{"formula": "Fm-3m Cu(111) on P63/mmc WS2(0001)", "xc": "ML-r²SCAN+rVV10 with HSE06 band edges", "remark": "this method failed a lab check", "electron barrier [eV]": 0.6}